Estimates from a network trained on simulations for known or invented materials

Within ML-r2SCAN+rVV10 with HSE06 band edges, Im-3m Ta(100) on Fm-3m BaS(100) (remark: this method failed a lab check) is found to have an E_c − E_F at the interface of 0.10 eV.
Within ML-r2SCAN, quasi-harmonic to first order, Sr2AlInPd2O9 (P-1) is found to have a r2SCAN-calculated average linear thermal expansivity at room temperature of 7.4 ×10⁻⁶ K⁻¹.